ML-r2SCAN with HSE06 band edges predicts that Nb on W's site in Sr3WO6 (R-3) (remark: further charges may be stable) has a transition level above valence band (+1/0) of 1.02 eV.